These calculated values have been blurred a little, so none is exact

Si-I, Cr_i defect with C substituting for Si as its nearest neighbour; approximate HSE06; binding energy of the 0 complex: -0.02 eV
o-HfO2 in Pca21, substitutional Ta on the Hf site next to the Sr-on-Hf substitution; approximate HSE06 (remark: some electrons of Sr_Hf–Ta_Hf(-5) may be the host's own; Sr_Hf–Ta_Hf(-5) may not be converged; some electrons of Ta_Hf(-3) may be the host's own); binding energy of the -5 complex: -0.58 eV
β-Ga2O3 in C2/m, Li_i defect and Li occupying one Ga site on neighbouring sites; approximate HSE06; binding energy (positive if they attract) (Li_Ga(-1) + Li_i(+1) → Li_Ga–Li_i(0)): 1.31 eV
monoclinic ZrO2, Cl on O's site next to N on O's site; approximate HSE06 (remark: the host may rearrange around Cl_O–N_O(+2)); binding energy (attraction positive) for Cl_O(+1) + N_O(+1) → Cl_O–N_O(+2): 0.5 eV
wurtzite ZnO in P63mc, nearest-neighbour pair of a single Ga atom replacing Zn and Sn at a site normally held by Zn; approximate HSE06; pair binding energy (Ga_Zn(+1) + Sn_Zn(+1) + e⁻ → Ga_Zn–Sn_Zn(+1)): 0.01 eV